Machine-learning estimates, not calculations

| crystal | symmetry | system | method | remark | result |
|---|---|---|---|---|---|
| In0.5Ga0.5As, with In and Ga in alternate (001) planes (the real alloy is mostly random) | - | zirconium substituting for indium paired with interstitial hydrogen | surrogate HSE06 | shallow levels aren't counted | ε(+2/0) − E_V 0.47 eV |
| zinc-blende GaAs | F-43m | nearest-neighbour pair of a single F atom replacing As and one O atom in an interstitial position | surrogate HSE06 | - | binding energy of the +2 complex 0.74 eV |